Estimates, from a fitted model

The material of interest, Zr₅FeGe₃ [P6₃/mcm, no. 193], has an ML-estimated lattice parameter a of 8.2 Å.
The material of interest, Sr₂Cr₅Ge₅, has an ML-estimated electrical resistivity of 900 μΩ cm.
The material of interest, Nb₁.₉₉Ta₀.₀₁O₃, has an ML-estimated E_g of 0.56 electronvolts.
The material of interest, SrMo₂O₇, has an ML-estimated shear sound velocity of 2.34 km/s.